Machine-learning estimates, not calculations

Crystal & Space group & System & Functional & Remark & Result \\
\hline
HfZrO4 & Pc & vacancy of Zr next to interstitial Be, an ordered alloy & estimated HSE06 & shallow levels aren't counted & transition level above valence band (-2/-4) 5.54 eV \\
garnet Y3Al5O12 & - & Ni interstitial carrying total charge +1 & surrogate HSE06 & - & migration enthalpy 0.45 eV \\
Ge & Fd-3m & Fe migration by the interstitial mechanism, diamond-cubic, charge +3 & ML-estimated HSE06 & - & kinetic barrier to long-range diffusion 0.65 eV \\
4H-SiC & - & germanium atom occupying a carbon site next to palladium replacing a carbon atom & surrogate HSE06 & - & binding energy with the Fermi level at mid-gap 0.16 eV \\
monoclinic HfO2 & - & oxygen interstitial beside a Cu_i interstitial & ML-estimated HSE06 & shallow levels aren't counted & thermodynamic +2/0 level above the valence band 1.87 eV \\
θ-Al2O3 & - & Be_Al substitution paired with an extra, interstitial nitrogen atom & estimated HSE06 & shallow levels aren't counted & transition level above valence band (-1/-2) 3.92 eV \\
zinc-blende ZnSe & - & complex of Be at a Zn site and C substituting for Se & ML-predicted HSE06 & - & binding energy of the pair in charge state -2 -0.07 eV \\
zircon, ZrSiO4 & - & Ta on interstitial sites, q = +5 & ML-r2SCAN & - & migration barrier 1.57 eV \\
anatase (TiO2) & - & Ge_Ti-Zr_Ti pair & ML-HSE06 & - & charge-conserving binding energy for Ge_Ti(0) + Zr_Ti(0) → Ge_Ti–Zr_Ti(0) -0.01 eV \\
ZrO2 & - & Si_O with a neighbouring V_O, q = +2, monoclinic & ML-HSE06 & - & migration barrier 2.55 eV \\
bulk 2H-MoS2 & - & Ge on Mo's site next to K on Mo's site & surrogate HSE06 & - & binding energy, neutral complex from neutral partners 1.21 eV \\
quartz-type GeO2 & - & complex of Ca occupying one Ge site and the Hf_Ge substitutional defect at nearest-neighbour separation & surrogate HSE06 & - & association energy for Ca_Ge(-2) + Hf_Ge(0) → Ca_Ge–Hf_Ge(-2) 0.14 eV \\
rhombohedral LaAlO3 & R-3c & nearest-neighbor pair of N substituting for O and Be substituting for La & estimated HSE06 & - & binding energy (positive if they attract) (Fermi level at the conduction band's bottom) -0.12 eV \\
hexagonal La2O3 & - & Zr_La substitutional defect as a nearest neighbour of substitutional Cd on the La site & surrogate HSE06 & shallow levels aren't counted & 0/-2 thermodynamic level (from VBM) 4.84 eV \\
ZnO & P63mc & +3 state of the Pd interstitial, wurtzite & ML-predicted HSE06 & - & migration barrier 0.98 eV \\
β-Ga2O3 & C2/m & Hf on Ga's site next to interstitial Mn & ML-HSE06 & - & binding energy (positive if they attract) (Hf_Ga(+1) + Mn_i(0) → Hf_Ga–Mn_i(+1)) 0.02 eV \\